These calculated values have been blurred a little, so none is exact

With approximate r2SCAN, we obtain for Ru migration by the interstitial mechanism in GaP (F-43m) (zinc-blende, charge +2) (remark: At the highest saddle the closed shell isn't the lowest electronic state; If the spin changes on the way, to 2 unpaired electrons, the barrier in r2SCAN in the smaller cell could be as low as 1.57 eV) a migration barrier (in all three dimensions) of 1.69 eV.
With approximate r2SCAN, we obtain for Ag migration by the interstitial mechanism in CaF2 (Fm-3m) (fluorite-type, charge +1) (remark: r2SCAN's barrier changed by -0.33 eV from the smaller supercell to the larger, so it may not be converged in the cell's size) a migration barrier (in all three dimensions) of 2.18 eV.
With approximate r2SCAN, we obtain for interstitial W diffusion in GaAs (gallium arsenide) (charge state 0) (remark: At the highest saddle the closed shell isn't the lowest electronic state; If the spin changes on the way, to 2 unpaired electrons, the barrier in r2SCAN in the smaller cell could be as low as 1.54 eV) a migration barrier (in all three dimensions) of 1.73 eV.
With approximate HSE06, we obtain for interstitial Mn diffusion in hexagonal boron nitride (charge state 0, unpaired electrons: 3) a migration barrier (within the (0 0 1) plane) of 0.51 eV.
Calculations on interstitial B diffusion in rhombohedral yttrium oxyfluoride (charge state +3) with approximate r2SCAN (remark: In r2SCAN a form with the displaced host atom further from the guest, or the host further rearranged, lies up to 0.2 eV below the lowest compact form; In r2SCAN the search met a form with two or more host atoms on other elements' sites, 1.2 eV under the path's top) yield a migration barrier (within the (0 0 1) plane) of 0.86 eV.
With approximate HSE06, we obtain for vacancy-mediated Al diffusion on the Si sublattice in 3C-silicon carbide (charge state -1) (remark: The program warned of excitonic_instability at the lowest form or on the highest hop, so an electronic state may not be the lowest; At the highest saddle the closed shell isn't the lowest electronic state; If the spin changes on the way, to 2 unpaired electrons, the barrier in r2SCAN could be as low as 4.79 eV; If the spin changes on the way, to 2 unpaired electrons, the barrier in HSE06 could be as low as 5.42 eV) a migration barrier (in all three dimensions) of 6.72 eV.
With approximate r2SCAN, we obtain for interstitial Si diffusion in ordered crystalline IGZO (charge state +4) (remark: In r2SCAN a form with the displaced host atom further from the guest, or the host further rearranged, lies up to 0.4 eV below the lowest compact form) a migration barrier (along [0 1 0]) of 2.11 eV.